These calculated values have been blurred a little, so none is exact

Crystal, Case, Theory, Remark, Trap level Et − Ev (3-/4-) [eV]
alpha-aluminium oxide, pair made of a C substitutional on Al and a Ge substitutional on Al, approximate DFT-HSE06, C_Al–Ge_Al(-3) has rearranged away from the named sites; the host may rearrange around C_Al–Ge_Al(-3); C_Al–Ge_Al(-4) can rearrange into a lower defect; C_Al–Ge_Al(-4) has rearranged away from the named sites; the host may rearrange around C_Al–Ge_Al(-4); C_Al–Ge_Al(-4) may not be converged, 6.86